Estimated by a model fitted to DFT

{"compound": "cubic carbon", "space_group": "Fd-3m", "system": "Mn(i)-H(i) associate", "method": "ML-estimated HSE06", "pair binding energy for Fermi level at the conduction band minimum (energy released on pairing) [eV]": 1.95}
{"compound": "wurtzite ZnO", "space_group": "P63mc", "system": "La on Zn's site next to Mg on Zn's site", "method": "ML-predicted HSE06", "pair binding energy for Fermi level at the conduction band minimum (energy released on pairing) [eV]": 0.02}
{"compound": "ferroelectric orthorhombic hafnium dioxide", "system": "Cu(i)-Si(Hf) associate", "method": "surrogate HSE06", "pair binding energy for (Si(Hf)-Cu(i)) (q = +2) from Si(Hf) (q = 0) + Cu(i) (q = +2) (energy released on pairing) [eV]": 1.25}
{"compound": "wurtzite GaN", "space_group": "P63mc", "system": "interstitial Ga next to interstitial Na", "method": "ML-estimated HSE06", "pair binding energy for neutral pair from neutral constituents (energy released on pairing) [eV]": 0.32}
{"compound": "alpha-aluminium oxide", "system": "La(Al)-As(Al) associate", "method": "estimated HSE06", "pair binding energy for neutral pair from neutral constituents (energy released on pairing) [eV]": 0.32}
{"compound": "gallium(III) arsenide", "system": "F(i)-O(As) associate", "method": "ML-estimated HSE06", "pair binding energy for Fermi level at the valence band maximum (energy released on pairing) [eV]": 0.89}
{"compound": "aluminium nitride", "system": "Cl(i)-Zr(Al) associate", "method": "ML-HSE06", "pair binding energy for (Zr(Al)-Cl(i)) (q = +1) from Zr(Al) (q = +1) + Cl(i) (q = 0) (energy released on pairing) [eV]": 0.68}
{"compound": "2H-WS2", "space_group": "P63/mmc", "system": "Mo on W's site next to Sc on W's site", "method": "estimated HSE06", "pair binding energy for (Mo(W)-Sc(W)) (q = -2) from Mo(W) (q = 0) + Sc(W) (q = -2) (energy released on pairing) [eV]": -0.13}
{"compound": "4H-SiC", "space_group": "P63mc", "system": "Te on C's site next to interstitial F", "method": "ML-HSE06", "pair binding energy for neutral pair from neutral constituents (energy released on pairing) [eV]": 3.36}
{"compound": "indium(III) phosphide", "system": "Te(P)-Ca(In) associate", "method": "estimated HSE06", "pair binding energy for neutral pair from neutral constituents (energy released on pairing) [eV]": 1.79}
{"compound": "zinc-blende SiGe", "space_group": "F-43m", "system": "interstitial Si next to interstitial vanadium (V, which isn't a vacancy), an ordered alloy", "method": "ML-estimated HSE06", "pair binding energy for Fermi level at the conduction band minimum (energy released on pairing) [eV]": 1.34}
{"compound": "monoclinic ZrO2", "space_group": "P21/c", "system": "Fe on Zr's site next to interstitial H", "method": "ML-predicted HSE06", "pair binding energy for (Fe(Zr)-H(i)) (q = -3) from Fe(Zr) (q = -2) + H(i) (q = -1) (energy released on pairing) [eV]": -0.22}
{"compound": "ZrSiO4", "space_group": "I41/amd", "system": "vacancy of Si next to a vacancy of Si", "method": "estimated HSE06", "pair binding energy for neutral pair from neutral constituents (energy released on pairing) [eV]": 1.27}
{"compound": "Si2N2O", "space_group": "Cmc21", "system": "N on O's site next to Re on Si's site", "method": "ML-estimated HSE06", "pair binding energy for (N(O)-Re(Si)) (q = -2) from N(O) (q = -1) + Re(Si) (q = -1) (energy released on pairing) [eV]": -0.43}
{"compound": "rutile stannic oxide", "space_group": "P42/mnm", "system": "N(O)-Be(Sn) associate", "method": "ML-estimated HSE06", "pair binding energy for (Be(Sn)-N(O)) (q = +4) from Be(Sn) (q = 0) + N(O) (q = +4) (energy released on pairing) [eV]": 4.2}
{"compound": "hexagonal La2O3", "space_group": "P-3m1", "system": "Y on La's site next to interstitial K", "method": "surrogate HSE06", "pair binding energy for (Y(La)-K(i)) (q = +1) from Y(La) (q = 0) + K(i) (q = +1) (energy released on pairing) [eV]": 0.23}
{"compound": "beta-gallia", "space_group": "C2/m", "system": "Mn(i)-Co(i) associate", "method": "ML-predicted HSE06", "pair binding energy for (Co(i)-Mn(i)) (q = +3) from Co(i) (q = +1) + Mn(i) (q = +2) (energy released on pairing) [eV]": -0.64}
{"compound": "anatase (titania)", "system": "Va(Ti)-I(O) associate", "method": "surrogate HSE06", "pair binding energy for neutral pair from neutral constituents (energy released on pairing) [eV]": 3.96}
{"compound": "beta-trisilicon tetranitride", "system": "Va(N)-Sn(Si) associate", "method": "surrogate HSE06", "pair binding energy for (Sn(Si)-Va(N)) (q = 0) from Sn(Si) (q = 0) + Va(N) (q = 0) (energy released on pairing) [eV]": 1.97}
{"compound": "zinc-blende CdTe", "space_group": "F-43m", "system": "Be on Cd's site next to interstitial C", "method": "ML-HSE06", "pair binding energy for (Be(Cd)-C(i)) (q = +2) from Be(Cd) (q = 0) + C(i) (q = +2) (energy released on pairing) [eV]": 0.55}
{"compound": "α-stannous oxide", "system": "Cu(Sn)-Al(Sn) associate", "method": "ML-estimated HSE06", "pair binding energy for (Al(Sn)-Cu(Sn)) (q = -1) from Al(Sn) (q = 0) + Cu(Sn) (q = -1) (energy released on pairing) [eV]": 0.14}
{"compound": "α-quartz silicon dioxide", "space_group": "P3221", "system": "Mg(Si)-Cu(Si) associate", "method": "ML-predicted HSE06", "pair binding energy for (Cu(Si)-Mg(Si)) (q = -1) from Cu(Si) (q = -1) + Mg(Si) (q = 0) (energy released on pairing) [eV]": 2.59}
{"compound": "rutile GeO2", "space_group": "P42/mnm", "system": "Cl on O's site next to F on O's site", "method": "ML-predicted HSE06", "pair binding energy for (Cl(O)-F(O)) (q = +2) from Cl(O) (q = +1) + F(O) (q = +1) (energy released on pairing) [eV]": -0.14}
{"compound": "HfSiO4", "space_group": "I41/amd", "system": "Be on Hf's site next to W on Hf's site", "method": "ML-estimated HSE06", "pair binding energy for (Be(Hf)-W(Hf)) (q = -1) from Be(Hf) (q = -2) + W(Hf) (q = +1) (energy released on pairing) [eV]": 0.87}